Surrogate-model predictions

When F<sub>O</sub>-N<sub>i</sub> in periclase (MgO) is calculated with ML-predicted HSE06, the complex binding energy ((F<sub>O</sub>–N<sub>i</sub>)<sup>+2</sup> formed from F<sub>O</sub><sup>+1</sup> + N<sub>i</sub><sup>+1</sup>, positive = bound) is -0.26 eV. We ran estimated HSE06 on N<sub>O</sub>-N<sub>i</sub> in o-HfO<sub>2</sub> in Pca2<sub>1</sub> and found that its complex binding energy ((N<sub>O</sub>–N<sub>i</sub>)<sup>-2</sup> formed from N<sub>O</sub><sup>-1</sup> + N<sub>i</sub><sup>-1</sup>, positive = bound) is -0.03 eV. When Na on Sr's site next to interstitial Fe in tetragonal SrTiO3 in I4/mcm is calculated with ML-estimated HSE06 (remark: shallow levels aren't counted), the ε(+1/0) − E<sub>v</sub> is 1.67 eV. When Al<sub>La</sub>-P<sub>O</sub> in A-La<sub>2</sub>O<sub>3</sub> is calculated with estimated HSE06, the complex binding energy ((Al<sub>La</sub>–P<sub>O</sub>)<sup>+1</sup> formed from Al<sub>La</sub><sup>0</sup> + P<sub>O</sub><sup>+1</sup>, positive = bound) is 1.18 eV. When As<sub>In</sub>-As<sub>In</sub> in zinc-blende InP in F-43m is calculated with surrogate HSE06, the complex binding energy ((As<sub>In</sub>–As<sub>In</sub>)<sup>+2</sup> formed from As<sub>In</sub><sup>+1</sup> + As<sub>In</sub><sup>+1</sup>, positive = bound) is 0.34 eV. We ran ML-HSE06 on Cl on O's site next to a vacancy of O in HfSiO4 in I41/amd and found that its complex binding energy ((Cl<sub>O</sub>–V<sub>O</sub>)<sup>-1</sup> formed from Cl<sub>O</sub><sup>-1</sup> + V<sub>O</sub><sup>0</sup>, positive = bound) is 1.25 eV. We ran surrogate HSE06 on Ca<sub>Sn</sub>-F<sub>O</sub> in rutile SnO<sub>2</sub> in P4<sub>2</sub>/mnm and found that its complex binding energy ((Ca<sub>Sn</sub>–F<sub>O</sub>)<sup>+1</sup> formed from Ca<sub>Sn</sub><sup>0</sup> + F<sub>O</sub><sup>+1</sup>, positive = bound) is 0.94 eV. We ran surrogate HSE06 on I<sub>O</sub>-N<sub>i</sub> in bromellite (BeO) (remark: shallow levels aren't counted) and found that its ε(+4/+3) − E<sub>v</sub> is 0.08 eV.